Estimated by a model fitted to DFT

| Crystal | Functional | Remark | Work per unit area to separate the interface into two free surfaces [J/m2] |
|---|---|---|---|
| R-3m NaN3(11-20) on P63/mmc InGaO3(0001) | ML-r²SCAN+rVV10 | - | 0.53 |
| P-43m Cu3NbSe4(100) on P4/nmm Ba2OTe(001) | ML-r²SCAN+rVV10 | - | 0.73 |
| Pm3̄m SrTiO₃(110)/Pnma MoO₃(100) stack | ML-r²SCAN+rVV10 | - | 0.33 |
| P-31c Ti3O(0001) on Fd-3m ZrMo2(111) | ML-r²SCAN+rVV10 | - | 5.71 |
| P3₁21 IrGe₄(0001)/Fd3̄m ZrW₂(111) stack | ML-r²SCAN+rVV10 | - | 4.1 |
| P6/mmm ScB₂(101̄1)/Fm3̄m SrPo(100) stack | ML-r²SCAN+rVV10 | this method failed a lab check: work of separation | 0.92 |
| R3̄m PtCoO₂(0001)/P3̄m1 CaMg₂Bi₂(101̄1) stack | ML-r²SCAN+rVV10 | this method failed a lab check: work of separation | 2.95 |
| F4̄3m ZnTe(110)/Pa3̄ SrN₂O₆(110) stack | ML-r²SCAN+rVV10 | - | 0.25 |